ML-r2SCAN and r2SCAN+rVV10 predicts that YCd₄Ag₂BiTe₈ (space group Pnma) has an electronic permittivity of 10.
ML-r2SCAN meta-GGA gives Zr₃FeAl₃Si₂ (space group P-62m) a shear modulus of 87 GPa.
ML-r2SCAN with HSE06 band edges gives a Ni(Y) center in yttrium selenide fluoride (space group P2₁/m) (remark: further charges may be stable) a transition level above valence band (0/-1) of 0.5 eV.
ML-r2SCAN meta-GGA predicts that a dilute Si dopant in scandium (space group I4/mmm) has a heat of solution from its element of -1.4 eV.
ML-r2SCAN+U predicts that the (110) surface plane of Cu₂Mn₃O₈ (space group C2/m) (from the bulk band edges) has an ionization energy of 6.8 eV.
ML-r2SCAN meta-GGA predicts that a neutral Co vacancy in Be2CoTe3 (space group Imm2) (Co-rich) has a formation energy of 1.2 eV.
ML-r2SCAN meta-GGA gives the (201) surface plane of SrNi₂Sb₂ (space group P4/nmm) a surface energy of 0.8 J/m2.
ML-r2SCAN meta-GGA gives HfZr₂SbN₂ (space group I4/mmm) a bulk modulus of 145 GPa.